Machine-learning estimates, not calculations

Pm-3m SmRh(111) on Pm-3m MgPd(110)
functional: ML-r²SCAN+rVV10
work of separation: 2.54 J/m²